Estimates for ideal, clean interfaces

When the cubic LaS(100)/cubic Nb(100) interface is calculated with ML-r²SCAN+rVV10, the work of separation is 1.91 J/m².
We ran ML-r²SCAN+rVV10 on Fe(110) on MoSi2(101) (molybdenum disilicide structure) (remark: this method has passed no lab check, and failed one on pairs that react) and found that its work of separation is 4.13 J/m².
When the hexagonal Ti3AlC2(0001)/orthorhombic BaCO3(001) interface is calculated with ML-r²SCAN+rVV10 (remark: this method failed a lab check: work of separation), the work of separation is 1.04 J/m².
We ran ML-r²SCAN+rVV10 on P42/mnm TaO2(110) on Pm-3m ScAl3(100) and found that its work of separation is 1.96 J/m².
When the orthorhombic Ga(001)/cubic GaSb(111)A interface is calculated with ML-r²SCAN+rVV10 (remark: this method failed a lab check: work of separation), the work of separation is 1.08 J/m².
We ran ML-r²SCAN+rVV10 on the tetragonal InGaSb2(100) [zincblende (110)]/tetragonal HgCdTe2(001) [zincblende (100)] interface and found that its work of separation is 0.36 J/m².
When the cubic HfRu(110)/cubic Cu3Au(111) interface is calculated with ML-r²SCAN+rVV10, the work of separation is 3.78 J/m².
When P6/mmm HfB2(10-11) on R-3m KErTe2(10-14) is calculated with ML-r²SCAN+rVV10 (remark: this method failed a lab check: work of separation), the work of separation is 1.17 J/m².
When Au(111)/Mo5Si3(101) (W5Si3 type) is calculated with ML-r²SCAN+rVV10 (remark: this method has passed no lab check, and failed one on pairs that react), the work of separation is 2.74 J/m².
We ran ML-r²SCAN+rVV10 on C2/m TiO(201) on P63/mmc Hf(0001) and found that its work of separation is 3.07 J/m².
When the cubic BaNbO3(110)/tetragonal NbTe4(100) interface is calculated with ML-r²SCAN+rVV10, the work of separation is 0.95 J/m².
When R-3m Ba3As2O8(0001) on P4/nmm PbClF(001) is calculated with ML-r²SCAN+rVV10, the work of separation is 0.27 J/m².
When the hexagonal YCo5(10-10)/cubic GaP(100) interface is calculated with ML-r²SCAN+rVV10 (remark: this method failed a lab check: work of separation), the work of separation is 3.32 J/m².
When the cubic AlP(111)A/trigonal Pr2O3(0001) interface is calculated with ML-r²SCAN+rVV10, the work of separation is 1.87 J/m².
We ran ML-r²SCAN+rVV10 on Tl(0001)/LaPO4(010) (monazite type) (remark: this method failed a lab check: a work of adhesion's change between two substrates) and found that its work of separation is 0.39 J/m².
We ran ML-r²SCAN+rVV10 on Bi(0001)/LiCl(001) (rock salt type) (remark: this method failed a lab check: a work of adhesion's change between two substrates) and found that its work of separation is 0.22 J/m².